1. amorphous Zn41H35Zr24 at 2.417 g/cm³: ML-r2SCAN meta-GGA (remark: a learned potential made the glass) total dielectric constant (electronic + ionic) 17.5
2. ML MoSSe (Se side down)/Fe(100) interface: ML-r²SCAN+rVV10 rigid work of separation 1.15 J/m^2
3. ZnCdSe (37.5% Zn)/InP heterojunction, pseudomorphic on InP(001): ML-HSE06 with spin–orbit coupling (remark: this method failed a lab check) VBO (Zn0.375Cd0.625Se − InP) -0.33 eV
4. KMnInSbP in Pnma, (010) surface: ML-r²SCAN+rVV10 E_vac − E_VBM 3.74 eV